Q: What does ML-r²SCAN+rVV10 with HSE06 band edges give for the single-layer BiOI/Os(0001) interface (remark: this method failed a lab check)?
A: The electron Schottky barrier is -0.5 eV.

Task: estimate the ML-hybrid DFT (HSE06) result for N_O in AuAsO4 (C2/c) (remark: further charges may be stable).
Answer: E(0/−) - E_VBM 2.8 eV